## As4B4HgSe (space group I-4), (1 0 0) slab
ML-r²SCAN+rVV10 results
ionisation energy: 5.24 eV

## Sc2MnMo2As2O16 (space group C2/c)
ML-r²SCAN+U results
incompressibility: 83 GPa

## Er4Mg3O9 (space group R32)
ML-HSE06 results
high-frequency relative permittivity: 3.39

## a-Si0.58H0.38N0.04 (mass density 2.264 g cm⁻³)
ML-r2SCAN results
remark: a learned potential made the glass
total dielectric constant (electronic + ionic): 13.2

## Be2Cd6MgTe9 (space group Fddd)
ML-r²SCAN and r²SCAN+rVV10 results
high-frequency relative permittivity: 7.21

## single-layer molybdenum disulfide/vanadium (110)
ML-r²SCAN+rVV10 results
unrelaxed work of adhesion: 2.55 J m-2

## a-H0.61Si0.27N0.12 (mass density 2.060 g cm⁻³)
ML-r2SCAN results
remark: a learned potential made the glass
total dielectric constant (electronic + ionic): 6.54

## Cu3Na2O12Se4 (space group P-1), (0 1 0) slab, from the bulk band edges
ML-HSE06 results
ionisation energy: 7.13 eV

## In0.6875Ga0.3125As0.75P0.25/InAsP (P content 81.25%) heterojunction, pseudomorphic on In0.5Al0.5As(001)
ML-HSE06+SOC results
remark: this method failed a lab check
ΔE_v (In0.6875Ga0.3125As0.75P0.25 relative to InAs0.1875P0.8125): 0.24 eV

## NiSnY (space group Pnma), (1 0 1) slab
ML-r2SCAN results
hydrogen adsorption energy calculated with the r²SCAN functional: -0.92 eV

## a-Si0.87Ta0.13OxNy (N/(N+O) = 0.26)
ML-r2SCAN results
remark: a learned potential made the glass
estimated gap with tail states: 2.53 eV

## GeMn3Sc2SiY7 (space group P-31m)
ML-r2SCAN results
enthalpy of formation: -0.26 eV per atom

## AsCl6NaRb2 (space group I4/m)
ML-HSE06 results
estimated energy band gap: 4.08 eV

## CaCoO6Te (space group Cc)
ML-r2SCAN results
remark: without LO-TO splitting
highest phonon wavenumber at q = 0 (without LO–TO splitting): 718 1/cm

## AuLaSb2 (space group P4/nmm)
ML-r²SCAN+rVV10 results
remark: without LO-TO splitting
highest phonon wavenumber at q = 0 (without LO–TO splitting): 158 1/cm

## P42/mnm RuO2(110) on P63/mmc Ti2AlN(0001)
ML-r²SCAN+rVV10 results
remark: this method failed a lab check
work of separation (WoS): 6.11 J m-2